Surrogate-model predictions

When Ti2O (0001) [P-3m1] covered by LuRh2 (110) [Fd-3m] is calculated with ML-predicted r2SCAN+rVV10, the ideal work of separation (W_sep) is 5.29 J m⁻².
When R3m ZrCl2(0001) on P63mc CdSe(0001)A is calculated with ML-predicted r2SCAN+rVV10, the ideal work of separation (W_sep) is 0.26 J m⁻².
When P63/mmc Er(0001) on P4/nmm LaCuOSe(101) is calculated with ML-predicted r2SCAN+rVV10 (remark: this method failed a lab check: work of separation), the ideal work of separation (W_sep) is 2.2 J m⁻².
We ran ML-predicted r2SCAN+rVV10 on ZrO2 (001) [P42/nmc] covered by FeNi3 (110) [Pm-3m] (remark: this method failed a lab check: work of separation) and found that its ideal work of separation (W_sep) is 1.81 J m⁻².
When WP2 (010) [Cmc21] covered by MoGe2 (001) [Pnma] is calculated with ML-predicted r2SCAN+rVV10, the ideal work of separation (W_sep) is 2.25 J m⁻².
We ran ML-predicted r2SCAN+rVV10 on CuAu (101) [P4/mmm] covered by HoTl (100) [Pm-3m] and found that its ideal work of separation (W_sep) is 3.04 J m⁻².
When P4/nmm CuMnAs(100) on R-3m MoB2(10-14) is calculated with ML-predicted r2SCAN+rVV10, the ideal work of separation (W_sep) is 2.69 J m⁻².
We ran ML-predicted r2SCAN+rVV10 on HfMo2 (100) [Fd-3m] covered by NbGa3 (101) [I4/mmm] and found that its ideal work of separation (W_sep) is 4.06 J m⁻².
When NaF (100) [Fm-3m] covered by NaScO2 (0001) [R-3m] is calculated with ML-predicted r2SCAN+rVV10, the ideal work of separation (W_sep) is 0.46 J m⁻².
We ran ML-predicted r2SCAN+rVV10 on W (110)/YVO4 (100) (remark: this method failed a lab check: a work of adhesion's change between two substrates) and found that its separation work is 1.4 J m⁻².
We ran ML-predicted r2SCAN+rVV10 on PbTiO3 (100) [P4mm] covered by LaMg (110) [Pm-3m] (remark: this method failed a lab check: work of separation) and found that its ideal work of separation (W_sep) is 2.36 J m⁻².
When CaTe (100) [Fm-3m] covered by TaSi2 (10-10) [P6422] is calculated with ML-predicted r2SCAN+rVV10 (remark: this method failed a lab check: work of separation), the ideal work of separation (W_sep) is 1.04 J m⁻².
We ran ML-predicted r2SCAN+rVV10 on Si (100) [Fd-3m] covered by SiGe (110) [F-43m] and found that its ideal work of separation (W_sep) is 2.67 J m⁻².
We ran ML-predicted r2SCAN+rVV10 on Ta6S (001) [C2/c] covered by CoPt (101) [P4/mmm] and found that its ideal work of separation (W_sep) is 4.25 J m⁻².
When NbN (10-10) [P-6m2] covered by Y2C3 (100) [I-43d] is calculated with ML-predicted r2SCAN+rVV10, the ideal work of separation (W_sep) is 2.04 J m⁻².
When Be (0001)/Sn-terminated Zr2SnC (0001) is calculated with ML-predicted r2SCAN+rVV10 (remark: this method has passed no lab check, and failed one on pairs that react), the separation work is 1.8 J m⁻².